Estimates, from a fitted model

Columns: ML-estimated bulk modulus [GPa]; ML-estimated room-temperature thermal conductivity [W/(cm K)]; ML-estimated enthalpy of formation from the elements [eV atom⁻¹]
GaBi2HO5 = 68 0.015 -1.46
CeCu1.9Ga10.1 = 80 0.25 -0.28
Cs2Tl3Hg2S3Br9 = 14.0 0.0026 -0.84
TbMo6Se8 = 80 0.014 -0.80
ZrAs3 = 103 0.071 -0.72
Ga4SiO8 = 179 0.078 -2.46
MgSc2Al2O7 = 189 0.051 -3.62
ScAu3 = 134 0.52 -0.63